Estimates for ideal, clean interfaces

{"compound": "Re(0001)/PbS(111) interface", "method": "ML-r2SCAN+rVV10", "remark": "this method failed a lab check: work of separation", "work of interfacial separation [J/m^2]": 0.93}
{"compound": "YIr₂(100)/tetragonal GeO₂(100) interface", "method": "ML-r2SCAN+rVV10", "remark": "this method failed a lab check: work of separation", "work of interfacial separation [J/m^2]": 1.95}